formula; symmetry; case; theory; work function Φ [eV]
Fe2 Ge1 Y1; P42/n; (120) surface plane; ML-r2SCAN+rVV10; 3.67